Machine-learning estimates for real and hypothetical materials

La8ZnSn2 [C2/m] / ML-r2SCAN / DOS at the Fermi level: 1.01 per eV per atom
Ti30Ga6Ni29N3 [P-6m2] / ML-r2SCAN / smallest principal plasma frequency: 1.16 eV
Fe2CaBa2O6 [R-3m, #166] / ML-r2SCAN+U shifted to the HSE06 gap / refractive index n (λ → ∞): 1.92
VCa2BaN [P4/mmm, #123] / ML-r2SCAN / ε″ (interband, 1.5 eV): 11.7
La2In2Ag3 [C2/m] / ML-r2SCAN / quasi-static Q_LSPR (−ε1/ε2) at 633 nm: 0.26
BaNi2As2 [P4/nmm] / ML-r2SCAN / lowest plasmon frequency: 13.6 eV
AgSrP2O6 [P-31c, #163] / ML-r2SCAN and r2SCAN+rVV10 / high-frequency polarizability α∞: 14.3 Å³ per formula unit
amorphous 30.7La2O3–40.5TiO2–28.8HfO2 (mol%) / ML-r2SCAN+rVV10 (remark: a learned potential made the glass) / average cation CN: 6.47
Sc2LaP3 [P-3m1, #164] / ML-r2SCAN / stiffness coefficient c44: 70.2 GPa
Hf2ScBa3As6 [C2/m, #12] / ML-r2SCAN / ε″ (interband, 1.25 eV): 10.4
ZrIn4Fe [I4/mcm, #140] / ML-r2SCAN / unscreened Drude plasma energy: 2.90 eV
Zn2AgSr5 [I4/mcm, #140] / ML-r2SCAN / bulk resistivity × electron mean free path: 31.8 ×10⁻¹⁶ Ω m²